# ML estimates for real and hypothetical materials (not simulated directly)

Within ML-r2SCAN+rVV10, CsUZrSe5 [Pmma] is found to have a plasma frequency of 1.92 eV.
Within ML-r2SCAN+rVV10, bilayer Mn5S2I6 (remark: this method failed a lab check) is found to have a separation energy per unit area of 0.240 J/m².
glassy HfO2–SiO2–GeO2 (47 mol% HfO2, 40 mol% SiO2, 13 mol% GeO2) was studied in ML-r2SCAN+rVV10 (remark: a learned potential made the glass), where its mass density ρ_m equals 5.61 g/cm3.
Within ML-r2SCAN+rVV10, amorphous H36Si32C32 at 2.086 g/cm³ (remark: a learned potential made the glass) is found to have a ΔE_form of 0.04 eV atom⁻¹.
an Al₀.₁₂₅Ga₀.₈₇₅Sb/In₀.₅₆₂₅Al₀.₄₃₇₅As heterostructure, coherently strained to (001)-oriented GaSb was studied in ML-HSE06 + SOC (remark: this method failed a lab check), where its conduction band step from Al₀.₁₂₅Ga₀.₈₇₅Sb to In₀.₅₆₂₅Al₀.₄₃₇₅As equals -0.46 eV.
amorphous Al55Nb21Ta14Zr10 oxide was studied in ML-r2SCAN+rVV10 (remark: a learned potential made the glass), where its mass density ρ_m equals 4.71 g/cm3.
amorphous Ge₀.₈₈Sr₀.₁₂O₁.₂₃N₀.₄₃ was studied in an ML model of a learned potential, where its ρ_mass equals 3.91 g/cm3.
Within ML-r2SCAN and r2SCAN+rVV10, hexagonal Sn₃BaTe₄ [P6₃/mmc] is found to have a high-frequency dielectric constant of 19.2.
monoclinic Rh₉Pt₇Ta₄Sc₆Ca₃ [C2/m] was studied in ML-r2SCAN, quasi-harmonic to first order, where its mean linear thermal expansion coefficient at 300 K from r2SCAN equals 8.7 ppm/°C.
monoclinic In₂AcCs₃SeBr₁₂ [P2₁] was studied in ML-r2SCAN+rVV10, where its electron effective mass equals 1.91 mₑ.
Within ML-r2SCAN+rVV10 with HSE06 band edges, a Wᵢ center in tetragonal WCu₂O₄ [I4̄2m] (remark: further charges may be stable) is found to have a (−/0) level relative to the valence band maximum of 1.81 eV.
Within ML-r2SCAN, a Cu₃Ca gate on a-Al₂O₃ (remark: a learned potential made the glass; this method failed a lab check) is found to have an effective work function of the metal on the dielectric of 3.40 eV.
SiNF [Pmn21] was studied in ML-r2SCAN+rVV10, where its shear elastic modulus equals 57 GPa.
trigonal La₂O₃(0001)/rhombohedral GeTe(112̄0) was studied in ML-r2SCAN+rVV10 with HSE06 band edges, where its valence band step from GeTe to La₂O₃ equals -2.75 eV.
Within ML-r2SCAN, rhombohedral Ag₂Ti₃Hf₂Ca₇O₁₈ [R3̄] is found to have a hole effective mass of 6.5 mₑ.
amorphous (La₂O₃)₀.₆₇(Ta₂O₅)₀.₁₆₅(SiO₂)₀.₁₆₅ was studied in ML-r2SCAN+rVV10 (remark: a learned potential made the glass), where its tensile modulus equals 83 GPa.
Within ML-r2SCAN+rVV10, rhombohedral AuTe₂Se [R3̄m] is found to have an E_form of 0.04 eV atom⁻¹.
The (112) surface plane of tetragonal In₇ZnSi₂ [I4/mmm] was studied in ML-RPBE, where its energy of sulfur adsorption with the revised Perdew–Burke–Ernzerhof (RPBE) functional equals -0.68 eV.
Within ML-r2SCAN+rVV10 with HSE06 band edges, a F_{S} center in monoclinic SnCoS₃ [C2/m] (remark: further charges may be stable) is found to have a (0/+) level relative to the valence band maximum of 0.89 eV.
amorphous Hf0.8Nb0.2O2.1 on In2AsP was studied in ML-r2SCAN with hybrid band edges (remark: a learned potential made the glass; this method failed a lab check), where its conduction band step from In₂AsP to Hf₀.₈Nb₀.₂O₂.₁ equals 2.38 eV.
a crystalline Re₃W gate on a-HfO₂ was studied in ML-r2SCAN (remark: a learned potential made the glass), where its unrelaxed W_ad equals 2.43 J/m².
The (121) surface plane of monoclinic LiY₄Se₃ [P2/c] was studied in ML-RPBE, where its energy of nitrogen adsorption with the revised Perdew–Burke–Ernzerhof (RPBE) functional equals -2.10 eV.
Ge15TaTe8Se8 [P1] was studied in ML-r2SCAN, where its bulk modulus B equals 28.0 GPa.
CaSn0.25Ti0.75O3/NaSbO3 on KTaO3(001) was studied in an ML model of a dielectric-dependent hybrid + SOC (remark: this method failed a lab check), where its conduction band step from CaSn₀.₂₅Ti₀.₇₅O₃ to NaSbO₃ equals -1.72 eV.
Within ML-r2SCAN, trigonal Rh₇IrSn₁₂Sc₁₂ [P3m1] is found to have a plasma frequency of 2.40 eV.
The (011̄1) surface plane of trigonal MoCrV₂Ta₂ [P3̄m1] was studied in ML-PBEsol, where its workfunction equals 4.01 eV.
A Scᵢ center in monoclinic ScNbO₄ (scandium niobate) [P2/c] (in the growth that favours it most) was studied in ML-r2SCAN with HSE06 band edges (remark: further charges may be stable), where its formation energy for E_F in the middle of the band gap equals -0.50 eV.
Within ML-HSE06, the (001) surface plane of monoclinic Mg₂K₃SbO₆ [C2/m] (from the bulk band edges) is found to have an E_vac − E_VBM of 2.49 eV.
Within ML-r2SCAN, a dilute Mg solute in Ir [Fm-3m] is found to have a ΔH_sol (elemental solute reference) of -0.77 eV.
Within ML-r2SCAN and r2SCAN+rVV10, tetragonal GaZn₂AgS₄ [I4̄] is found to have a high-frequency dielectric constant of 5.85.
CuAlTe₂(001)/MgTiO₃(101̄4), lattice match 3 was studied in ML-r2SCAN+rVV10 with HSE06 band edges, where its valence band step from MgTiO₃ to CuAlTe₂ equals 3.17 eV.
Within ML-r2SCAN+rVV10, NiAl(110)/single-layer SnO is found to have a work per unit area to rigidly separate the interface of 1.15 J/m².